Learned estimates of DFT results for materials that may not exist (not calculations):

compound & symmetry & method & B_0 [GPa] \\
\hline
TiCuAuIn & F-43m & ML-r2SCAN & 138 \\